# Approximate values from a learned model

When La2PdGa12 (space group P4/nbm, No. 125) is calculated with ML-DFT-r2SCAN, the reflectivity (650 nm) is 61 %.
When Ti4SrFe (space group P4/mmm, No. 123) is calculated with ML-DFT-r2SCAN, the reflectivity (650 nm) is 56 %.
When Sr2Ca4Lu3F2 (space group I4/mmm, No. 139) is calculated with ML-r2SCAN+rVV10, the reflectivity (650 nm) is 55 %.
We ran ML-DFT-r2SCAN on Nb2Ir3 (space group R-3m, No. 166) and found that its reflectivity (650 nm) is 60 %.
We ran ML-DFT-r2SCAN on ZrIrMg (space group P-62m, No. 189) and found that its reflectivity (650 nm) is 54 %.
When TiCrRuAl (space group F-43m) is calculated with ML-DFT-r2SCAN, the reflectivity (650 nm) is 55 %.
When Ca3MnAl3Si2 (space group P-62m, No. 189) is calculated with ML-DFT-r2SCAN, the reflectivity (650 nm) is 51 %.
When La2Sc6In14Ir2Rh5 (space group P-62m, No. 189) is calculated with ML-DFT-r2SCAN, the reflectivity (650 nm) is 53 %.
When Sc3AgZn3Si2 (space group P-62m, No. 189) is calculated with ML-DFT-r2SCAN, the reflectivity (650 nm) is 52 %.
When Ru2CrSb (space group Fm-3m, No. 225) is calculated with ML-DFT-r2SCAN, the reflectivity (650 nm) is 53 %.
When SrRh2Si (space group Cmcm, No. 63) is calculated with ML-DFT-r2SCAN, the reflectivity (650 nm) is 53 %.
When YNi5Ga7 (space group P3m1) is calculated with ML-DFT-r2SCAN, the reflectivity (650 nm) is 52 %.
We ran ML-DFT-r2SCAN on Ni2GaSi4 (space group R-3m, No. 166) and found that its reflectivity (650 nm) is 46 %.
We ran ML-DFT-r2SCAN on Sr15Mg9Al14In12Cu8 (space group P1) and found that its reflectivity (650 nm) is 61 %.
We ran ML-DFT-r2SCAN on NaWAuS (space group C2/m, No. 12) and found that its reflectivity (650 nm) is 38 %.
When Ca3Ag3AsN2 (space group P-62m, No. 189) is calculated with ML-DFT-r2SCAN, the reflectivity (650 nm) is 31 %.